Machine-learning estimates, not calculations

cubic V3Ge(100)/cubic NbO(100) junction; ML-r²SCAN+rVV10; separation work: 3.79 J m-2
orthorhombic Pd7Se4(010)/cubic SrHg(100) junction; ML-r²SCAN+rVV10; separation work: 2.7 J m-2
orthorhombic Sr2PdO3(001)/orthorhombic Ag2O3(110) junction; ML-r²SCAN+rVV10; separation work: 2.16 J m-2
cubic ZnFe2O4(110)/cubic InP(110) junction; ML-r²SCAN+rVV10; separation work: 1.25 J m-2
rhombohedral RbYS2(10-14)/orthorhombic CsO(011) junction; ML-r²SCAN+rVV10; separation work: 0.23 J m-2
cubic PaAs(100)/rhombohedral InSe(0001) junction; ML-r²SCAN+rVV10 (remark: this method failed a lab check: work of separation); separation work: 0.57 J m-2
cubic Ca(100)/rhombohedral NaYS2(10-14) junction; ML-r²SCAN+rVV10 (remark: this method failed a lab check: work of separation); separation work: 0.99 J m-2
I41/amd MoB(001) on Pmc21 AlGaN2(010) [wurtzite (10-10)]; ML-r²SCAN+rVV10 (remark: this method failed a lab check: work of separation); separation work: 2.13 J m-2
rhombohedral NaInS2(10-14)/cubic Mg2Ge(111) junction; ML-r²SCAN+rVV10; separation work: 0.83 J m-2
Pm-3m VIr3(111) on P63/mmc AlTi4N3(0001); ML-r²SCAN+rVV10; separation work: 5.96 J m-2
orthorhombic LiC(011)/tetragonal AgAlSe2(101) junction; ML-r²SCAN+rVV10; separation work: 0.56 J m-2
P42/mnm IrO2(101) on I4/mmm Sr2ZnN2(110); ML-r²SCAN+rVV10 (remark: this method failed a lab check: work of separation); separation work: 2.06 J m-2
orthorhombic HfSi(110)/cubic Ta(110) junction; ML-r²SCAN+rVV10; separation work: 3.91 J m-2
Pnnm CuSe2(010) on Im-3m Mo(110); ML-r²SCAN+rVV10; separation work: 3.41 J m-2
C2/m Pt3Si(10-1) on Cmc21 Ca3Ti2O7(100); ML-r²SCAN+rVV10 (remark: this method failed a lab check: work of separation); separation work: 1.66 J m-2
Pm-3m HoRh(110) on I41/amd Zr9S2(001); ML-r²SCAN+rVV10; separation work: 3.05 J m-2
tetragonal Cu2ZnSnS4(001)/trigonal BaSb2O6(10-12) junction; ML-r²SCAN+rVV10; separation work: 1.12 J m-2
cubic Al(110)/tetragonal Si3Ge(112) [diamond structure (110)] junction; ML-r²SCAN+rVV10 (remark: this method failed a lab check: work of separation); separation work: 1.97 J m-2
cubic Co2FeAl(110)/cubic BAs(110) junction; ML-r²SCAN+rVV10 (remark: this method failed a lab check: work of separation); separation work: 2.53 J m-2
tetragonal Nb3Si(100)/orthorhombic Cd2GeAs4(001) junction; ML-r²SCAN+rVV10 (remark: this method failed a lab check: work of separation); separation work: 2.46 J m-2
cubic YRh2(111)/rhombohedral AlF3(0001) junction; ML-r²SCAN+rVV10 (remark: this method failed a lab check: work of separation); separation work: 2.09 J m-2
Fd-3m PrPt2(110) on P63/mmc Nb2AlC(10-10); ML-r²SCAN+rVV10; separation work: 2.78 J m-2
monoclinic BiS2(10-1)/orthorhombic Au2O3(100) junction; ML-r²SCAN+rVV10; separation work: 1.9 J m-2
cubic TiN(100)/rhombohedral KPrTe2(10-14) junction; ML-r²SCAN+rVV10 (remark: this method failed a lab check: work of separation); separation work: 0.55 J m-2